{"formula": "Ca3Sn3GeSe7", "sg": "P-1", "xc": "ML-r²SCAN", "high-frequency dielectric constant ε_∞ (r2SCAN)": 12.1}